Surrogate-model predictions

surrogate HSE06 gives the first-neighbour pair formed by Si occupying one Hf site and one Si atom in place of a host O atom in monoclinic HfO2 a Fermi-level-dependent binding energy at the conduction band's bottom of 0.51 eV.
ML-predicted HSE06 predicts that a nearest-neighbor pair of a Fe_i interstitial and a missing C atom in 3C-SiC has an energy released by the reaction v_C(0) + Fe_i(+1) → v_C–Fe_i(+1) of 2.31 eV.
ML-HSE06 predicts that a nearest-neighbor pair of a Ga_i interstitial and C replacing a Ga atom in beta-Ga2O3 has a binding energy evaluated at the host's own trapped hole's level of 0.34 eV.